Crystal; Space group; Functional; Highest polar longitudinal frequency [cm-1]
NaPt2Se3; R-3m, rhombohedral; ML-r²SCAN+rVV10 and r²SCAN; 235
CsY(CO3)2; C2/c; ML-DFT-r2SCAN; 1615
Mg3HgTe4; P-43m, cubic; ML-DFT-r2SCAN; 279
Ni2MoO5; Cc; ML-DFT-r2SCAN; 868
Ba2Cu2PuS5; C2/m, monoclinic; ML-r²SCAN+rVV10 and r²SCAN; 328
double perovskite Sr2CaIrO6; -; ML-r²SCAN and HSE06; 724
RbCdPb2(GdO3)2F; P-31c, trigonal; ML-DFT-r2SCAN; 599
Tm2Cu(SeO4)2(TeO3)2; P-1, triclinic; ML-r²SCAN and HSE06; 1000
Sc11Ga20VO48; F222, orthorhombic; ML-DFT-r2SCAN; 764
Cd3Ga4O9; P-1, triclinic; ML-DFT-r2SCAN; 748
Sr3Cu2O4I2; I4/mmm, tetragonal; ML-r²SCAN+U and HSE06; 577
CsHf2(AsO4)3; R-3c, rhombohedral; ML-DFT-r2SCAN; 1003
Sr3MgGa6O13; P-1, triclinic; ML-DFT-r2SCAN; 797
Mg3HgS4; P-43m; ML-r²SCAN+rVV10 and r²SCAN; 401
Mg3GeI8; R-3m; ML-r²SCAN and r²SCAN+rVV10; 255
LaNiO2(AsO4); P21/m, monoclinic; ML-DFT-r2SCAN; 953
CsHoBeF6; P21/m, monoclinic; ML-DFT-r2SCAN; 894
K3Be2Zn2Bi3S10; Immm, orthorhombic; ML-r²SCAN and r²SCAN+rVV10; 619
BaLaAl2CuSe3S3; Pnma, orthorhombic; ML-r²SCAN+rVV10 and r²SCAN; 481
Ca2AlInSe6S7; P21, monoclinic; ML-r²SCAN+rVV10 and PBEsol+U; 461
CoC4N2H4Cl2; Cmmm, orthorhombic; ML-r²SCAN+rVV10 and HSE06; 3268
Rb2OsO4; Fddd, orthorhombic; ML-r²SCAN and HSE06; 859
RbNaEuTa3PbO11; P-1, triclinic; ML-r²SCAN and HSE06; 869
Rb2Ca3Cu2Sb2S10; C2/m, monoclinic; ML-r²SCAN and r²SCAN+rVV10; 400
SrCaV4Zn2Ni2O16; P-1, triclinic; ML-r²SCAN+U and HSE06; 969
KPt2Se3; R-3m, rhombohedral; ML-r²SCAN+rVV10 and r²SCAN; 233
NaVSe2; P1, triclinic; ML-r²SCAN and HSE06; 311
inverse spinel NiAl2O4; Imma, orthorhombic; ML-PBEsol+U; 848
BaPt(AmO3)2; R-3, rhombohedral; ML-DFT-r2SCAN; 599
Ca2GaTaO6; I4/m, tetragonal; ML-DFT-r2SCAN; 784
Bi3Al3C2O5; P63/mmc, hexagonal; ML-DFT-r2SCAN; 1048
AgNiAlF6; P-31c, trigonal; ML-r²SCAN+U and HSE06; 650